Estimated by a model fitted to DFT

1. rutile SnO2, 1NN complex of Ca at a site normally held by Sn with Zn on the Sn sublattice: ML-HSE06 (remark: shallow levels aren't counted) -1/-2 thermodynamic level below the CBM 1.27 eV
2. InGaZnO4 [P2/m], K on Zn's site next to Ti on Zn's site, an ordered alloy: estimated HSE06 (remark: shallow levels aren't counted) charge transition level (+2/+1) below the conduction band minimum 2.84 eV
3. bixbyite In2O3 [Ia-3], Cd on In's site next to a vacancy of In: ML-predicted HSE06 (remark: shallow levels aren't counted) energy of the -1/-4 transition below the conduction band bottom 0.03 eV
4. bulk hexagonal BN, F_N-Si_B pair: ML-HSE06 (remark: shallow levels aren't counted) depth of the +3/+1 level below the CBM 4.94 eV